Estimated by a model fitted to DFT

HfO2 [Pca21], B on Hf's site next to Y on Hf's site | ML-HSE06 hybrid DFT (remark: shallow levels aren't counted) | transition level above valence band (0/-2) 1.43 eV
α-Al2O3, tin–chlorine defect pair (Sn_Al–Cl_O) | ML-HSE06 hybrid DFT (remark: shallow levels aren't counted) | transition level above valence band (0/-2) 7.75 eV
beta-Ga2O3, beryllium–chlorine defect pair (Be_i–Cl_O) | ML-estimated HSE06 hybrid DFT (remark: shallow levels aren't counted) | transition level above valence band (+3/+1) 3.67 eV
α-quartz SiO2, lithium–arsenic defect pair (Li_i–As_Si) | ML-predicted HSE06 hybrid DFT (remark: shallow levels aren't counted) | transition level above valence band (+2/+1) 2.83 eV
quartz-type GeO2, hydrogen–iodine defect pair (H_i–I_O) | ML-predicted HSE06 hybrid DFT (remark: shallow levels aren't counted) | transition level above valence band (+3/+2) 0.08 eV
wurtzite AlN [P63mc], S on N's site next to interstitial Mn | ML-estimated HSE06 hybrid DFT (remark: shallow levels aren't counted) | transition level above valence band (+2/+1) 2.58 eV
zircon (ZrSiO4), lanthanum–calcium defect pair (La_Zr–Ca_Si) | ML-HSE06 hybrid DFT (remark: shallow levels aren't counted) | transition level above valence band (-2/-3) 2.24 eV
zincite (zinc oxide), complex formed by interstitial nickel and boron incorporated on the zinc sublattice | ML-estimated HSE06 hybrid DFT (remark: shallow levels aren't counted) | transition level above valence band (+3/+2) 0.54 eV